Machine-learning estimates, not calculations

Within ML-estimated r²SCAN+rVV10, a Cu2WS4(001)/CuAlTe2(001) junction is found to have an interfacial work of separation of 0.2 J/m^2.
Within ML-estimated r²SCAN+rVV10, a Pt2Si(112)/La2TiO5(001) junction (remark: this method failed a lab check: work of separation) is found to have an interfacial work of separation of 1.2 J/m^2.
Within ML-estimated r²SCAN+rVV10, W(110) in contact with CaWO4(112) (scheelite structure) (remark: this method failed a lab check: a work of adhesion's change between two substrates) is found to have an interfacial work of separation of 1.2 J/m^2.
an Ir3Si(001)/TaC(100) junction was studied in ML-estimated r²SCAN+rVV10, where its interfacial work of separation equals 3.8 J/m^2.
Fm-3m Rh(100) on I4/mmm WSi2(001) was studied in ML-estimated r²SCAN+rVV10, where its interfacial work of separation equals 5.5 J/m^2.
Within ML-estimated r²SCAN+rVV10, Fm-3m LiF(100) on Pnma SrZrO3(010) is found to have an interfacial work of separation of 1.2 J/m^2.
Within ML-estimated r²SCAN+rVV10, a TiO2(101) [I41/amd]/BaMoO4(101) junction is found to have an interfacial work of separation of 0.9 J/m^2.
Within ML-estimated r²SCAN+rVV10, a Pd2Si(0001)/Tc(0001) junction is found to have an interfacial work of separation of 3.9 J/m^2.
Within ML-estimated r²SCAN+rVV10, Bi(0001) on HfC(001) (rock salt structure) (remark: this method has passed no lab check, and failed one on pairs that react) is found to have an interfacial work of separation of 0.8 J/m^2.
a CoSi2(111)/CuAu3(111) junction was studied in ML-estimated r²SCAN+rVV10, where its interfacial work of separation equals 2.5 J/m^2.
a Pd4S(100)/Si(110) junction was studied in ML-estimated r²SCAN+rVV10 (remark: this method failed a lab check: work of separation), where its interfacial work of separation equals 3.9 J/m^2.
Within ML-estimated r²SCAN+rVV10, a ScTe(10-13)/Os(10-10) junction is found to have an interfacial work of separation of 3.6 J/m^2.
a ZnGa2S4(100)/ZrS3(001) junction was studied in ML-estimated r²SCAN+rVV10, where its interfacial work of separation equals 0.2 J/m^2.
Within ML-estimated r²SCAN+rVV10, a Ru5Si3(100)/Ca(100) junction is found to have an interfacial work of separation of 3 J/m^2.
a Ta2N(0001)/Ir(100) junction was studied in ML-estimated r²SCAN+rVV10, where its interfacial work of separation equals 7.6 J/m^2.
Within ML-estimated r²SCAN+rVV10, Pnma Nb2C(011) on Fm-3m Al(100) is found to have an interfacial work of separation of 3.1 J/m^2.